Predictions of a model fitted to DFT

ML-r2SCAN gives Hf4MoBi2N in P-3m1 a bulk modulus of 133 GPa.